formula & theory & remark & result \\
\hline
cubic GaP (110)/hexagonal AlN (10$\bar{1}$0) junction & ML-r²SCAN+rVV10 with HSE06 band edges & - & valence band offset ΔE$_{v}$ (positive if lower in AlN) 2.08 eV \\
cubic BaF$_{2}$ (110)/cubic Si (111) junction & ML-r²SCAN+rVV10 with HSE06 band edges & - & valence band offset ΔE$_{v}$ (positive if lower in Si) -5.25 eV \\
Pnma CaSnO3(010) on I-42d SiO2(100), fit 2 & ML-r²SCAN+rVV10 with HSE06 band edges & - & valence band offset ΔE$_{v}$ (positive if lower in SiO$_{2}$) 1.24 eV \\
R-3 ZnTiO3(0001) on I-42d CuInS2(101) & ML-r²SCAN+rVV10 with HSE06 band edges & - & valence band offset ΔE$_{v}$ (positive if lower in CuInS$_{2}$) -1.95 eV \\
X$_{1}$-La$_{2}$SiO$_{5}$ (100)/rhombohedral KErS$_{2}$ (0001) junction & ML-r²SCAN+rVV10 with HSE06 band edges & 4f levels left out & valence band offset ΔE$_{v}$ (positive if lower in KErS$_{2}$) -2.08 eV \\
perovskite CaSnO$_{3}$ (001)/cubic In$_{2}$O$_{3}$ (100) junction & ML-r²SCAN+rVV10 with HSE06 band edges & - & valence band offset ΔE$_{v}$ (positive if lower in In$_{2}$O$_{3}$) -0.54 eV \\
orthorhombic CaCl$_{2}$ (010)/cubic GaN (110) junction & ML-r²SCAN+rVV10 with HSE06 band edges & - & valence band offset ΔE$_{v}$ (positive if lower in GaN) -1.48 eV \\
tetragonal BaS$_{3}$ (001)/tetragonal PdSe (001) junction & ML-r²SCAN+rVV10 with HSE06 band edges & - & valence band offset ΔE$_{v}$ (positive if lower in PdSe) -0.71 eV \\
tetragonal BaTiO$_{3}$ (100)/cubic ScNiBi (110) junction & ML-r²SCAN+rVV10 with HSE06 band edges & - & valence band offset ΔE$_{v}$ (positive if lower in ScNiBi) -3.43 eV \\
P42/nmc HfO2(001) on R-3m GeSb2Te4(0001) & ML-r²SCAN+rVV10 with HSE06 band edges & - & valence band offset ΔE$_{v}$ (positive if lower in GeSb$_{2}$Te$_{4}$) -4.09 eV \\
Pbam PbZrO3(100) on I-4 Cu2ZnSnSe4(001) & ML-r²SCAN+rVV10 with HSE06 band edges & - & valence band offset ΔE$_{v}$ (positive if lower in Cu$_{2}$ZnSnSe$_{4}$) -1.14 eV \\
tetragonal BaSrTi$_{2}$O$_{6}$ (100) [perovskite (110)]/orthorhombic SrCaSn (001) junction & ML-r²SCAN+rVV10 with HSE06 band edges & - & valence band offset ΔE$_{v}$ (positive if lower in SrCaSn) -3.36 eV \\
orthorhombic BaAu$_{2}$P$_{4}$ (001)/cubic RbF (100) junction & ML-r²SCAN+rVV10 with HSE06 band edges & - & valence band offset ΔE$_{v}$ (positive if lower in RbF) 3.60 eV \\
orthorhombic Gd$_{3}$NbO$_{7}$ (100)/orthorhombic ScAlN$_{2}$ (010) [wurtzite (10-10)] junction & ML-r²SCAN+rVV10 with HSE06 band edges & 4f levels left out & valence band offset ΔE$_{v}$ (positive if lower in ScAlN$_{2}$) -1.80 eV \\
Fm-3m KF(100) on I41/a SrWO4(101), fit 2 & ML-r²SCAN+rVV10 with HSE06 band edges & - & valence band offset ΔE$_{v}$ (positive if lower in SrWO$_{4}$) -1.56 eV \\
tetragonal SrS$_{2}$ (001)/tetragonal SnO$_{2}$ (101) junction & ML-r²SCAN+rVV10 with HSE06 band edges & - & valence band offset ΔE$_{v}$ (positive if lower in SnO$_{2}$) 2.79 eV \\
P-4m2 InGaSb2(100) [zincblende (110)] on Fmmm Cs2P3(111), fit 3 & ML-r²SCAN+rVV10 with HSE06 band edges & - & valence band offset ΔE$_{v}$ (positive if lower in Cs$_{2}$P$_{3}$) 0.25 eV \\
hexagonal BeO (10$\bar{1}$0)/tetragonal CdZnTe$_{2}$ (100) [zincblende (110)] junction & ML-r²SCAN+rVV10 with HSE06 band edges & - & valence band offset ΔE$_{v}$ (positive if lower in CdZnTe$_{2}$) -3.29 eV \\
F-43m SiC(110) on Pmn21 Te2SeO7(010) & ML-r²SCAN+rVV10 with HSE06 band edges & - & valence band offset ΔE$_{v}$ (positive if lower in Te$_{2}$SeO$_{7}$) 1.84 eV \\
Fd-3m Lu2Ti2O7(110) on Pm-3m CsCl(110) & ML-r²SCAN+rVV10 with HSE06 band edges & - & valence band offset ΔE$_{v}$ (positive if lower in CsCl) 0.20 eV \\
orthorhombic RuGa$_{2}$ (111)/monoclinic Al$_{2}$O$_{3}$ (100) junction & ML-r²SCAN+rVV10 with HSE06 band edges & - & valence band offset ΔE$_{v}$ (positive if lower in Al$_{2}$O$_{3}$) 4.42 eV \\
trigonal La$_{2}$O$_{2}$Se (0001)/monoclinic HfSe$_{3}$ (001) junction & ML-r²SCAN+rVV10 with HSE06 band edges & - & valence band offset ΔE$_{v}$ (positive if lower in HfSe$_{3}$) 0.52 eV \\
monoclinic Gd$_{3}$BiO$_{3}$ (100)/cubic BeSe (110) junction & ML-r²SCAN+rVV10 with HSE06 band edges & 4f levels left out & valence band offset ΔE$_{v}$ (positive if lower in BeSe) 2.89 eV \\
Fm-3m SnF3(100) on Pcca BiGaO3(001) & ML-r²SCAN+rVV10 with HSE06 band edges & - & valence band offset ΔE$_{v}$ (positive if lower in BiGaO$_{3}$) -0.43 eV \\
orthorhombic Y$_{3}$TaO$_{7}$ (010)/orthorhombic BaTiO$_{3}$ (100) junction & ML-r²SCAN+rVV10 with HSE06 band edges & - & valence band offset ΔE$_{v}$ (positive if lower in BaTiO$_{3}$) 0.61 eV \\
orthorhombic AlGaN$_{2}$ (100) [wurtzite (11-20)]/tetragonal NiF$_{2}$ (101) junction & ML-r²SCAN+rVV10 with HSE06 band edges & - & valence band offset ΔE$_{v}$ (positive if lower in NiF$_{2}$) 1.16 eV \\
tetragonal AlInP$_{2}$ (100) [zincblende (110)]/monoclinic BiVO$_{4}$ (010) junction & ML-r²SCAN+rVV10 with HSE06 band edges & - & valence band offset ΔE$_{v}$ (positive if lower in BiVO$_{4}$) 2.06 eV \\
Fm-3m Li2S(110) on P-4m2 AlInP2(001) [zincblende (100)], fit 3 & ML-r²SCAN+rVV10 with HSE06 band edges & - & valence band offset ΔE$_{v}$ (positive if lower in AlInP$_{2}$) -1.37 eV \\
rhombohedral La$_{4}$Ti$_{3}$O$_{12}$ (10$\bar{1}$4)/cubic CaSe (100) junction & ML-r²SCAN+rVV10 with HSE06 band edges & - & valence band offset ΔE$_{v}$ (positive if lower in CaSe) -2.08 eV \\
cubic NaCl (100)/tetragonal ScPO$_{4}$ (100) junction & ML-r²SCAN+rVV10 with HSE06 band edges & - & valence band offset ΔE$_{v}$ (positive if lower in ScPO$_{4}$) 0.65 eV \\
cubic TbNiSb (100)/cubic BaTe (100) junction & ML-r²SCAN+rVV10 with HSE06 band edges & 4f levels left out & valence band offset ΔE$_{v}$ (positive if lower in BaTe) 1.67 eV \\
cubic Sc$_{2}$O$_{3}$ (100)/spinel ZnAl$_{2}$S$_{4}$ (100) junction & ML-r²SCAN+rVV10 with HSE06 band edges & - & valence band offset ΔE$_{v}$ (positive if lower in ZnAl$_{2}$S$_{4}$) -1.50 eV \\